crystal & theory & remark & predicted Tauc optical gap [eV] \\
\hline
a-Ge–Sb–Te (20 at.% Ge, 23 at.% Sb and 57 at.% Te) & ML-r²SCAN with HSE06's shift & a learned potential made the glass; this method failed a lab check & 0.55 \\
amorphous Mo87Nb13 oxide & ML-r²SCAN with HSE06's shift & a learned potential made the glass; this method failed a lab check & 3.89 \\
Zr–Ta–As metallic glass (70 at.% Zr, 19 at.% Ta and 11 at.% As) & ML-r²SCAN with HSE06's shift & a learned potential made the glass; this method failed a lab check & 2.72 \\
amorphous Te68W22Nb10 oxide & ML-r²SCAN with HSE06's shift & a learned potential made the glass; this method failed a lab check & 3.55 \\